Surrogate-model predictions

The 1NN complex of Ga substituting for B with O occupying one N site in h-BN was studied in surrogate HSE06, where its binding energy associated with Ga_B(0) + O_N(0) → Ga_B–O_N(0) equals 2.52 eV.